{"compound": "Pb (111) on a delafossite-type PdCoO2 (01−12) substrate", "method": "ML-r2SCAN+rVV10", "remark": "this method failed a lab check", "interfacial work of separation [J/m2]": 1.26}
{"compound": "V (110) on a FeB-type TiSi (110) substrate", "method": "ML-r2SCAN+rVV10", "remark": "this method failed a lab check", "interfacial work of separation [J/m2]": 3.99}
{"compound": "Cu (111) on a rutile-type RuO2 (100) substrate", "method": "ML-r2SCAN+rVV10", "remark": "this method failed a lab check", "interfacial work of separation [J/m2]": 1.90}
{"compound": "Bi (0001) on a litharge-type PbO (001) substrate", "method": "ML-r2SCAN+rVV10", "remark": "this method failed a lab check", "interfacial work of separation [J/m2]": 0.28}
{"compound": "Cu (111) on a fluorite-type BaF2 (110) substrate", "method": "ML-r2SCAN+rVV10", "remark": "this method failed a lab check", "interfacial work of separation [J/m2]": 0.38}
{"compound": "Zn(0001) on YPO4(100) (zircon structure)", "method": "ML-r2SCAN+rVV10", "remark": "this method failed a lab check", "interfacial work of separation [J/m2]": 0.51}
{"compound": "Re (0001) on a zircon-type YVO4 (110) substrate", "method": "ML-r2SCAN+rVV10", "remark": "this method failed a lab check", "interfacial work of separation [J/m2]": 1.21}
{"compound": "Sb (0001) on a rock salt-type TiN (110) substrate", "method": "ML-r2SCAN+rVV10", "remark": "this method failed a lab check", "interfacial work of separation [J/m2]": 1.30}
{"compound": "AgMg(110) on RuO2(110) (rutile structure)", "method": "ML-r2SCAN+rVV10", "remark": "this method failed a lab check", "interfacial work of separation [J/m2]": 2.56}
{"compound": "Ru (0001) on a Ta-terminated ε-Fe2N-type Ta2N (10−11) substrate", "method": "ML-r2SCAN+rVV10", "remark": "this method failed a lab check", "interfacial work of separation [J/m2]": 5.32}
{"compound": "CuAu (101) on a Mg-terminated cubic perovskite-type KMgF3 (001) substrate", "method": "ML-r2SCAN+rVV10", "remark": "this method failed a lab check", "interfacial work of separation [J/m2]": 0.51}
{"compound": "Rh (111) on a spinel-type MgAl2O4 (001) substrate", "method": "ML-r2SCAN+rVV10", "remark": "this method failed a lab check", "interfacial work of separation [J/m2]": 0.99}
{"compound": "CuAu (101) on an anti-rutile-type Ti2N (111) substrate", "method": "ML-r2SCAN+rVV10", "remark": "this method failed a lab check", "interfacial work of separation [J/m2]": 2.70}
{"compound": "Al (111) on an orthorhombic perovskite-type NaTaO3 (010) substrate", "method": "ML-r2SCAN+rVV10", "remark": "this method failed a lab check", "interfacial work of separation [J/m2]": 0.65}
{"compound": "Y(0001) on LaAlO3(10−14) (rhombohedral perovskite structure)", "method": "ML-r2SCAN+rVV10", "remark": "this method failed a lab check", "interfacial work of separation [J/m2]": 1.92}
{"compound": "Au (001) on a FeB-type TiSi (001) substrate", "method": "ML-r2SCAN+rVV10", "remark": "this method failed a lab check", "interfacial work of separation [J/m2]": 2.81}
{"compound": "CuAu(101) on Ti-ended Ti3SiC2(0001) (312 MAX structure)", "method": "ML-r2SCAN+rVV10", "remark": "this method failed a lab check", "interfacial work of separation [J/m2]": 4.16}
{"compound": "TiAl (101) on a K-terminated cubic perovskite-type KMgF3 (001) substrate", "method": "ML-r2SCAN+rVV10", "remark": "this method failed a lab check", "interfacial work of separation [J/m2]": 0.36}
{"compound": "Cu (001) on a TiSi2 (010) (C54 type) substrate", "method": "ML-r2SCAN+rVV10", "remark": "this method failed a lab check", "interfacial work of separation [J/m2]": 3.13}
{"compound": "Cu (001) on a zircon-type YVO4 (100) substrate", "method": "ML-r2SCAN+rVV10", "remark": "this method failed a lab check", "interfacial work of separation [J/m2]": 0.82}
{"compound": "Sc(0001) on BaWO4(101) (scheelite structure)", "method": "ML-r2SCAN+rVV10", "remark": "this method failed a lab check", "interfacial work of separation [J/m2]": 1.16}
{"compound": "RuAl (110) on a rutile-type RuO2 (110) substrate", "method": "ML-r2SCAN+rVV10", "remark": "this method failed a lab check", "interfacial work of separation [J/m2]": 2.76}
{"compound": "Mg (0001) on a δ-MoN-type MoN (10−10) substrate", "method": "ML-r2SCAN+rVV10", "remark": "this method failed a lab check", "interfacial work of separation [J/m2]": 1.95}
{"compound": "CuAu(101) on BaWO4(001) (scheelite structure)", "method": "ML-r2SCAN+rVV10", "remark": "this method failed a lab check", "interfacial work of separation [J/m2]": 0.54}